# Approximate values from a learned model for known or invented materials (not first-principles results)

Compound	Symmetry	Case	Method	Remark	Result
lanthanum chromite (100) [Pnma] on a cadmium telluride (110) [F-43m] substrate	-	-	ML-r²SCAN+rVV10	this method failed a lab check	work of separation 0.63 J/m²
amorphous Sb7As12Se81	-	-	ML-HSE	a learned potential made the glass	predicted gap without tail states 1.93 eV
Co2SrSi2	Fddd, no. 70	-	ML-r²SCAN	-	resistivity at 300 K 30.4 μΩ cm
Mg2V5Si2N5	Immm	(107) surface	ML-r²SCAN	-	surface energy 1.47 J/m2